Approximate values from a learned model

When a bilayer of TiVSe4 is calculated with ML-r2SCAN+rVV10 (remark: this method failed a lab check), the interfacial work of separation is 0.349 J m-2.